{"formula": "Ba2SrLa6Te4S8", "sg": "P4mm", "xc": "ML-r2SCANh", "high-frequency dielectric constant ε∞": 5.99}
{"formula": "NiU3O10", "sg": "P-1", "xc": "ML-r2SCAN+U and HSE06", "high-frequency dielectric constant ε∞": 4.58}
{"formula": "SrPbHg2F8", "sg": "I-4m2", "xc": "ML-HSE06 hybrid DFT", "high-frequency dielectric constant ε∞": 2.88}
{"formula": "NaGaO2", "sg": "R-3m", "xc": "ML-r2SCAN meta-GGA", "high-frequency dielectric constant ε∞": 3.30}
{"formula": "RbHI2", "sg": "P21/m", "xc": "ML-HSE06, on the structure from r2SCANh", "HSE06 electronic dielectric constant": 2.95}
{"formula": "FeTe", "sg": "C2/m", "xc": "ML-HSE06 hybrid DFT", "high-frequency dielectric constant ε∞": 10.0}
{"formula": "Li8SnSi6O18", "sg": "R-3m", "xc": "ML-r2SCAN meta-GGA", "high-frequency dielectric constant ε∞": 2.86}
{"formula": "Mg3In2O6", "sg": "R3", "xc": "ML-r2SCAN and r2SCAN+rVV10", "high-frequency dielectric constant ε∞": 3.59}
{"formula": "TiSiGe2O8", "sg": "C2221", "xc": "ML-HSE06 hybrid DFT", "high-frequency dielectric constant ε∞": 2.75}
{"formula": "Cd2MnTe3", "sg": "Pnma", "xc": "ML-r2SCAN+rVV10 and HSE06", "high-frequency dielectric constant ε∞": 6.87}
{"formula": "ScFeSi2F14", "sg": "P-421m", "xc": "ML-HSE06 hybrid DFT", "high-frequency dielectric constant ε∞": 2.14}
{"formula": "Cs2Ni3Ge2Se4S3", "sg": "P-1", "xc": "ML-r2SCAN and r2SCAN+rVV10", "high-frequency dielectric constant ε∞": 6.18}
{"formula": "Ba2V2TeO9", "sg": "P-1", "xc": "ML-HSE06 hybrid DFT", "high-frequency dielectric constant ε∞": 3.57}
{"formula": "Na2MgCrF7 weberite", "xc": "ML-r2SCAN+rVV10 and HSE06", "high-frequency dielectric constant ε∞": 2.02}
{"formula": "EuCaMnTe3", "sg": "P-1", "xc": "ML-HSE06 hybrid DFT", "high-frequency dielectric constant ε∞": 6.68}
{"formula": "Ca3TeO6", "sg": "P21", "xc": "ML-HSE06 hybrid DFT", "high-frequency dielectric constant ε∞": 3.23}
{"formula": "BaNi(SeO3)2", "sg": "R-3", "xc": "ML-HSE06 hybrid DFT", "high-frequency dielectric constant ε∞": 3.35}
{"formula": "Mg2TaMnSb2O12", "sg": "P-1", "xc": "ML-HSE06 hybrid DFT", "high-frequency dielectric constant ε∞": 4.54}
{"formula": "Ti3Be2Al4Ge2N12", "sg": "P-1", "xc": "ML-r2SCAN meta-GGA", "high-frequency dielectric constant ε∞": 6.06}
{"formula": "AsSe2", "sg": "C2/m", "xc": "ML-HSE06 hybrid DFT", "high-frequency dielectric constant ε∞": 14.1}
{"formula": "Ga2SbP", "sg": "R3m", "xc": "ML-r2SCAN meta-GGA", "electronic dielectric permittivity εel (r2SCAN meta-GGA)": 12.6}
{"formula": "ZnSiO3", "sg": "Pnma", "xc": "ML-HSE06 hybrid DFT", "high-frequency dielectric constant ε∞": 3.60}
{"formula": "LaCuS3", "sg": "Pbcm", "xc": "ML-r2SCAN meta-GGA", "high-frequency dielectric constant ε∞": 9.7}
{"formula": "NaLi3Ga4S8", "sg": "I-42d", "xc": "ML-r2SCAN meta-GGA", "high-frequency dielectric constant ε∞": 4.43}
{"formula": "ZnAlPSe", "sg": "R3m", "xc": "ML-HSE06 hybrid DFT", "high-frequency dielectric constant ε∞": 6.61}
{"formula": "InVF3", "sg": "Pm-3m", "xc": "ML-HSE06 hybrid DFT", "high-frequency dielectric constant ε∞": 3.50}
{"formula": "LaSbO4", "sg": "Pbcn", "xc": "ML-r2SCAN meta-GGA", "electronic dielectric permittivity εel (r2SCAN meta-GGA)": 3.87}
{"formula": "Li3NaNb4O12", "sg": "P1", "xc": "ML-HSE06, on the structure from r2SCAN", "HSE06 electronic dielectric constant": 4.52}
{"formula": "K3Rb3Ca2Y3Lu3Te14", "sg": "C2/c", "xc": "ML-r2SCAN meta-GGA", "electronic dielectric permittivity εel (r2SCAN meta-GGA)": 5.81}
{"formula": "RbY3In2Se6", "sg": "P-1", "xc": "ML-r2SCAN meta-GGA", "electronic dielectric permittivity εel (r2SCAN meta-GGA)": 6.73}
{"formula": "Li6Sn6HCl18", "sg": "P1", "xc": "ML-HSE06 hybrid DFT", "high-frequency dielectric constant ε∞": 3.51}
{"formula": "CaCd2O3", "sg": "P422", "xc": "ML-HSE06 hybrid DFT", "high-frequency dielectric constant ε∞": 4.08}